Estimated by a model fitted to DFT

trigonal Ti3O (0001) with a tetragonal NbRu (110) overlayer by surrogate r2SCAN+rVV10 => interface separation energy 4.88 J m⁻²
cubic KMnF3 (100) with a rhombohedral CuGaO2 (01-12) overlayer by surrogate r2SCAN+rVV10 => interface separation energy 1.23 J m⁻²
Pt3Sn (111) bonded to TiO2 (100) (rutile type) by surrogate r2SCAN+rVV10 (remark: this method failed a lab check: a work of adhesion's change between two substrates) => work of interfacial separation per unit area 0.55 J m⁻²
R-3m Bi4Se3(0001) on P63mc ZnO(0001)A by surrogate r2SCAN+rVV10 (remark: this method failed a lab check: work of separation) => interface separation energy 1.02 J m⁻²
cubic BaZrO3 (100) with a cubic Po (100) overlayer by surrogate r2SCAN+rVV10 (remark: this method failed a lab check: work of separation) => interface separation energy 0.58 J m⁻²
Mg (0001) bonded to tugarinovite-structured WO2 (100) by surrogate r2SCAN+rVV10 (remark: this method has passed no lab check, and failed one on pairs that react) => work of interfacial separation per unit area 1.53 J m⁻²
orthorhombic BaMgF4 (010) with a monoclinic TaSe3 (001) overlayer by surrogate r2SCAN+rVV10 (remark: this method failed a lab check: work of separation) => interface separation energy 0.23 J m⁻²
tetragonal Ba2TiSi2O8 (110) with a hexagonal Ti3SiC2 (0001) overlayer by surrogate r2SCAN+rVV10 (remark: this method failed a lab check: work of separation) => interface separation energy 2.32 J m⁻²
tetragonal AgAuF4 (110) with a cubic Rb2Se (110) overlayer by surrogate r2SCAN+rVV10 => interface separation energy 1.2 J m⁻²
rhombohedral Ga2O3 (10-11) with a cubic YN (100) overlayer by surrogate r2SCAN+rVV10 => interface separation energy 1.71 J m⁻²
Cmcm CaTi2O4(010) on P63/mmc Hf(10-10) by surrogate r2SCAN+rVV10 => interface separation energy 3.36 J m⁻²
Pm-3m TbHg(100) on I4/mmm Ba2ZrO4(001) by surrogate r2SCAN+rVV10 (remark: this method failed a lab check: work of separation) => interface separation energy 1.27 J m⁻²
monoclinic ScTaO4 (110) with a cubic LaZn (110) overlayer by surrogate r2SCAN+rVV10 (remark: this method failed a lab check: work of separation) => interface separation energy 1.94 J m⁻²
I4/m Nb4N5(100) on Cmcm CaSO4(100) by surrogate r2SCAN+rVV10 (remark: this method failed a lab check: work of separation) => interface separation energy 0.88 J m⁻²
W (110) bonded to rock salt-structured BaO (110) by surrogate r2SCAN+rVV10 (remark: this method failed a lab check: a work of adhesion's change between two substrates) => work of interfacial separation per unit area 1.61 J m⁻²
cubic KBr (110) with a cubic Ca3SnO (100) overlayer by surrogate r2SCAN+rVV10 => interface separation energy 0.46 J m⁻²
trigonal Sc2C (01-11) with a monoclinic Ni3Sn4 (100) overlayer by surrogate r2SCAN+rVV10 => interface separation energy 2.98 J m⁻²
rhombohedral KNdS2 (0001) with a hexagonal TaB2 (0001) overlayer by surrogate r2SCAN+rVV10 (remark: this method failed a lab check: work of separation) => interface separation energy 0.65 J m⁻²
tetragonal CaZnF4 (101) with an orthorhombic Pd3S (001) overlayer by surrogate r2SCAN+rVV10 (remark: this method failed a lab check: work of separation) => interface separation energy 0.75 J m⁻²
cubic YAg (100) with a hexagonal Ru (0001) overlayer by surrogate r2SCAN+rVV10 => interface separation energy 3.77 J m⁻²
Im-3m Na(110) on R32 Ni3S2(21-31) by surrogate r2SCAN+rVV10 => interface separation energy 1.47 J m⁻²
orthorhombic Ba2In2O5 (100) with a cubic ThRh3 (110) overlayer by surrogate r2SCAN+rVV10 (remark: this method failed a lab check: work of separation) => interface separation energy 3.77 J m⁻²
tetragonal K2PtCl4 (201) with a hexagonal Ru (0001) overlayer by surrogate r2SCAN+rVV10 (remark: this method failed a lab check: work of separation) => interface separation energy 0.55 J m⁻²
cubic CdF2 (110) with a cubic MgSe2 (110) overlayer by surrogate r2SCAN+rVV10 => interface separation energy 1.32 J m⁻²